Machine-learning estimates, not calculations

| crystal | functional | remark | work of separation [J/m²] |
|---|---|---|---|
| TeO2 (100) covered by VS4 (11-1) | ML-estimated r2SCAN+rVV10 | - | 0.2 |
| CoAsS (010) covered by TbZn (100) | ML-estimated r2SCAN+rVV10 | this method failed a lab check: work of separation | 3 |
| Rh (111) on rock salt-structured TaN (110) | ML-estimated r2SCAN+rVV10 | this method has passed no lab check, and failed one on pairs that react | 4.53 |
| Pt2Si (101) covered by TaNi2 (001) | ML-estimated r2SCAN+rVV10 | - | 3.55 |